Properties predicted by machine learning.

Within ML-DFT (r2SCAN), PtSnTiV (I-4m2) is found to have a predicted band gap of 0.00 eV. PtNi23Ga2Zn2Hf4 (P3m1) was studied in ML-DFT (r2SCAN), where its predicted band gap equals 0.00 eV. Within ML-DFT (r2SCAN), Ir2RhMg3 (P4/mmm) is found to have a predicted band gap of 0.00 eV. YSrNaCl6 (P-31c) was studied in ML-r2SCAN+rVV10, where its predicted band gap equals 5.71 eV.